Surrogate-model predictions

Q: What does ML-r²SCAN+rVV10 give for a P4/mmm FePt(101)/I4/mmm TiAl3(101) stack?
A: The work of separation is 3.87 J m⁻².

Task: estimate the ML-r²SCAN+rVV10 result for an I4/mmm Bi2O2Te(103)/C2/m Zn2V2O7(110) stack.
Answer: work of separation 0.75 J m⁻²

Q: What does ML-r²SCAN+rVV10 give for an I4/mcm Co2B(110)/Pm-3m TiTc(100) stack?
A: The work of separation is 4.83 J m⁻².

Q: What does ML-r²SCAN+rVV10 give for a Pm-3m ScPt3(111)/Pm-3m SrHg(100) stack?
A: The work of separation is 2.53 J m⁻².

Q: What does ML-r²SCAN+rVV10 give for a C2/m Ni3Sn4(001)/Fddd Ag2SO4(011) stack (remark: this method failed a lab check: work of separation)?
A: The work of separation is 1.17 J m⁻².

Task: estimate the ML-r²SCAN+rVV10 result for an Im-3m Ra(110)/Cmcm BaPd(010) stack.
Answer: work of separation 0.65 J m⁻²

Q: What does ML-r²SCAN+rVV10 give for a R-3m Sb(0001)/Pm-3n Nb3Au(111) stack?
A: The work of separation is 2.37 J m⁻².

Q: What does ML-r²SCAN+rVV10 give for Fm-3m TiC(100) on Cmce CoGe2(111)?
A: The work of separation is 1.75 J m⁻².

Q: What does ML-r²SCAN+rVV10 give for Fm-3m HfB12(111) on Pbcn W2C(010)?
A: The work of separation is 5.47 J m⁻².

Task: estimate the ML-r²SCAN+rVV10 result for a P4/mmm Sr2Nb5O9(001)/P41212 Ti5Si4(001) stack.
Answer: work of separation 2.03 J m⁻²

Q: What does ML-r²SCAN+rVV10 give for a film of Fe(110) on VN(001) (remark: this method has passed no lab check, and failed one on pairs that react)?
A: The work of separation is 3.23 J m⁻².

Q: What does ML-r²SCAN+rVV10 give for an Im-3m Mo(110)/Pmmn RuB2(110) stack?
A: The work of separation is 5.03 J m⁻².

Task: estimate the ML-r²SCAN+rVV10 result for Pnma NiGe(001) on Pm-3n Mo3Ge(100).
Answer: work of separation 3.49 J m⁻²

Q: What does ML-r²SCAN+rVV10 give for a R-3m CuAlO2(01-12)/Cmcm DyCl3(010) stack?
A: The work of separation is 0.36 J m⁻².

Task: estimate the ML-r²SCAN+rVV10 result for a P4/nmm ZrS(001)/Im-3m Na(110) stack.
Answer: work of separation 0.54 J m⁻²

Task: estimate the ML-r²SCAN+rVV10 result for a Pna21 ZnCl2(010)/I4/mmm Bi2O2Se(101) stack.
Answer: work of separation 0.56 J m⁻²

Task: estimate the ML-r²SCAN+rVV10 result for a P4/mmm FePt(101)/P21/c Ba2Bi2O5(100) stack (remark: this method failed a lab check: work of separation).
Answer: work of separation 1.43 J m⁻²

Q: What does ML-r²SCAN+rVV10 give for a film of Co(0001) on Ni2Si(100) (remark: this method has passed no lab check, and failed one on pairs that react)?
A: The work of separation is 3.65 J m⁻².

Q: What does ML-r²SCAN+rVV10 give for a P42/mnm TaO2(100)/R-3c GaF3(0001) stack (remark: this method failed a lab check: work of separation)?
A: The work of separation is 1.61 J m⁻².

Q: What does ML-r²SCAN+rVV10 give for a P213 PdGa(100)/Pm-3n V3Si(110) stack?
A: The work of separation is 3.91 J m⁻².

Q: What does ML-r²SCAN+rVV10 give for a Pm-3m TiTc(100)/Pa-3 MgSe2(100) stack (remark: this method failed a lab check: work of separation)?
A: The work of separation is 2.94 J m⁻².

Task: estimate the ML-r²SCAN+rVV10 result for a Fm-3m YSe(100)/Cmcm TiSi2(021) stack.
Answer: work of separation 1.71 J m⁻²

Q: What does ML-r²SCAN+rVV10 give for a Fddd TiSi2(010)/P63/mmc Ti3Al(10-10) stack?
A: The work of separation is 3.76 J m⁻².

Q: What does ML-r²SCAN+rVV10 give for a Fm-3m Pd(111)/I4/mmm Ca4Bi2O(001) stack (remark: this method failed a lab check: work of separation)?
A: The work of separation is 2.07 J m⁻².